Note: every value here is a machine-learned estimate of the named method's result; none was calculated or measured. Some random noise has been added.

For a system consisting of an interstitial oxygen atom held at a monovacancy with three Mg substituted in its first shell in diamond cubic Si (Fd-3m), the ML-HSE06 capture energy (drop in energy on adding one neutral interstitial to the neutral cluster) is 3.4 eV.
The ML-HSE06 functional places the binding energy (positive if they attract) (between neutral defects) for the Fe-Si pair (Feᵢ–Si_O) in cassiterite (stannic oxide) at 1.19 eV.
This section concerns Be_Ge–Li_Ge in α-germanium, whose complex binding energy (neutral defects, positive = bound) in ML-HSE06 is about 1.0 eV.
Based on ML-r2SCAN, the separation energy per unit area (after relaxation, impurity kept on the side that minimizes the energy) for Pd2Si(11-21) (Fe2P structure) covered first with 5.6e14 atoms/cm² of nitrogen and then with Os(0001) (remark: not checked against measurements) is estimated at 1.82 J/m2.
What does ML-HSE06 give for the pairing energy (positive means attraction) for neutral defects of the Pt–Cl complex (Pt_i–Cl_O) in bixbyite indium(III) oxide? about 0.1 eV.
Result for the (Sr_Zn + S_Se) complex in zinc selenide, ML-HSE06 level, association energy for neutral defects (positive means attraction): 1.0 eV.
Q: What is the ML-r2SCAN+rVV10 relaxed separation work (lower of the values for leaving the impurity on the film or on the substrate) for an interface holding a sheet density of 1.1e15 fluorine atoms per cm² between Mo(110) and NbB(010) (CrB structure) (remark: this method has passed no lab check, and failed one on pairs that react)? A: 1.3 J/m2.
Note that the ML-HSE06 interstitial detachment energy (cost of moving the added interstitial far from the cluster, all species neutral) for the Nb_i defect attached to a vacant site bordered by three C in substitutional positions in silicon (Si) is 4.6 eV.
The table lists the ML-r2SCAN solute segregation energy (energy with the dopant at its preferred interface site less that with it in the semiconductor) for substitutional nitrogen located at the Ge(110)/Ru2Si (Co2Si type) boundary (remark: an idealized interface) as -1.5 eV.
At the ML-HSE06 level, the binding energy (positive if they attract) (between neutral defects) for the O_i–Ge_Hf center in hafnon (HfSiO4) is 0.96 eV.
Next is Ag(111) bonded to B-terminated HfB2(0001) (aluminium diboride structure) with chlorine at a dose of 5.0e14 cm^-2 in between (remark: not checked against measurements), where ML-r2SCAN puts the interfacial work of separation at 0.3 J/m2.
The ML-r2SCAN value of the best-site segregation energy for the Mg_Si substitutional defect placed at the Ir2Si (Co2Si type)-on-SiGe(001) interface (remark: an idealized interface) is -2.82 eV.
According to ML-r2SCAN, the segregation energy (final minus initial energy as the dopant leaves the semiconductor interior for the best interface site) for Pb (fcc) on SiGe(001) with silver at an interstitial site at the interface (remark: an idealized interface) equals -2.3 eV.
Q: What is the ML-HSE06 total neutral-cluster binding energy for a vacant site bordered by two B and one Te in substitutional positions in diamond cubic Si (Fd-3m)? A: about 4.3 eV.
The ML-HSE06 data give the pairing energy (neutral defects, > 0 is attractive) for the Ru–Re complex (Ru$_\text{i}$–Re$_\text{Ge}$) in zinc blende Si$_{0.5}$Ge$_{0.5}$ (ordered alloy) as 2.2 eV.
Within the ML-r2SCAN approximation, the best-site segregation energy (interface minus semiconductor interior) for Er3Si5 on Si(110) with an interstitial chromium atom at the interface (remark: an idealized interface) takes the value -2.3 eV.
